crystal & symmetry & method & vibrational contribution to the free energy at 50 K [meV per atom] \\
\hline
Ba$_{3}$OS$_{2}$ & Pnma & ML-r2SCAN+rVV10 & 26.7 \\